# Estimates from a network trained on simulations for real and hypothetical materials (not simulated directly)

| Compound | Symmetry | System | Functional | Heat-capacity-weighted anharmonic linewidth-to-frequency ratio in percent |
|---|---|---|---|---|
| orthorhombic MgAg<sub>2</sub>SiS<sub>4</sub> | Pmn2<sub>1</sub>, #31 | temperature: 300 K | ML-DFT (r2SCAN) | 4.50 |
| monoclinic ZrCe<sub>2</sub>Mg<sub>3</sub>N<sub>6</sub> | C2/m, #12 | temperature: 300 K | ML-DFT (r2SCAN) | 3.73 |
| Al2BiSb | I-42d | temperature: 300 K | ML-DFT (r2SCAN) | 0.41 |
| rhombohedral In<sub>3</sub>BiSr<sub>2</sub>O<sub>8</sub> | R3m, #160 | temperature: 300 K | ML-DFT (r2SCAN) | 2.56 |
| Y2O2S | P-3m1 | at 300 K | ML-DFT (r2SCAN) | 1.03 |
| cubic AlCoMnTa | F-43m, #216 | temperature: 300 K | ML-r²SCAN+rVV10 | 0.34 |
| rhombohedral Sb<sub>2</sub>FeCrO<sub>6</sub> | R3, #146 | temperature: 300 K | ML-r²SCAN+U | 3.13 |
| monoclinic Ti<sub>3</sub>Zr<sub>2</sub>HfCa<sub>2</sub>O<sub>14</sub> | Pc, #7 | temperature: 300 K | ML-DFT (r2SCAN) | 4.22 |
| orthorhombic Bi<sub>3</sub>Mg<sub>4</sub>ErS<sub>8</sub> | Aea2, #41 | temperature: 300 K | ML-DFT (r2SCAN) | 4.33 |
| monoclinic Ti<sub>4</sub>Ca<sub>9</sub>Ba<sub>3</sub>Te<sub>15</sub>S<sub>5</sub> | P2<sub>1</sub>/c, #14 | temperature: 300 K | ML-r²SCAN+rVV10 | 2.64 |
| orthorhombic NaYCaTe<sub>2</sub>S | Cmcm, #63 | temperature: 300 K | ML-r²SCAN+rVV10 | 3.52 |
| orthorhombic V<sub>3</sub>HfO<sub>9</sub> | Ama2, #40 | temperature: 300 K | ML-r²SCAN+U | 5.35 |
| SnLaCuS3 | Pnma | at 300 K | ML-r²SCAN+rVV10 | 6.47 |
| trigonal CrYCu<sub>2</sub>O<sub>4</sub> | P-3m1, #164 | temperature: 300 K | ML-r²SCAN+U | 1.50 |
| orthorhombic Rb<sub>2</sub>Te<sub>5</sub> | Cmcm, #63 | temperature: 300 K | ML-r²SCAN+rVV10 | 4.50 |
| Ag2BeCS4 | Pmn21 | temperature: 300 K | ML-DFT (r2SCAN) | 5.89 |
| triclinic Y<sub>2</sub>As<sub>4</sub>O<sub>9</sub> | P-1, #2 | temperature: 300 K | ML-DFT (r2SCAN) | 2.88 |
| RaLa2O4 | Fd-3m | at 300 K | ML-DFT (r2SCAN) | 2.55 |
| monoclinic Bi<sub>2</sub>FeMn<sub>10</sub>O<sub>18</sub> | P2<sub>1</sub>/m, #11 | temperature: 300 K | ML-r²SCAN+U | 3.08 |
| trigonal Cs<sub>3</sub>As<sub>5</sub>O<sub>9</sub> | P31m, #157 | temperature: 300 K | ML-r²SCAN+U | 5.96 |
| Dy2Be2SnO7 | P-421m | at 300 K | ML-DFT (r2SCAN) | 2.82 |
| Li2ScAlS4 | Pmn21 | at 300 K | ML-r²SCAN+rVV10 | 1.40 |
| AgGaCr4Se8 | F-43m | at 300 K | ML-DFT (r2SCAN) | 0.86 |
| Ca2GeSe4 | Ama2 | at 300 K | ML-r²SCAN+rVV10 | 4.14 |
| monoclinic Ca<sub>5</sub>Ge<sub>2</sub>N<sub>6</sub> | C2/c, #15 | temperature: 300 K | ML-r²SCAN+rVV10 | 4.22 |
| Sr6ScCr(AlO3)6 | R-3 | at 300 K | ML-r²SCAN+U | 2.09 |
| Cr2GeO4 | C2/c | at 300 K | ML-r²SCAN+U | 1.32 |
| orthorhombic SnIn<sub>3</sub>Mn<sub>3</sub>Sb<sub>2</sub>O<sub>18</sub> | Pmmm, #47 | temperature: 300 K | ML-r²SCAN+U | 1.30 |
| orthorhombic CdCaSrP<sub>2</sub> | Cmc2<sub>1</sub>, #36 | temperature: 300 K | ML-r²SCAN+rVV10 | 1.84 |
| trigonal Al<sub>5</sub>AuS<sub>8</sub> | P-31m, #162 | temperature: 300 K | ML-r²SCAN+rVV10 | 3.23 |
| triclinic ZnCdBaF<sub>6</sub> | P-1, #2 | temperature: 300 K | ML-r²SCAN+U | 6.44 |
| Mg2GaNbO6 | R3 | at 300 K | ML-DFT (r2SCAN) | 2.29 |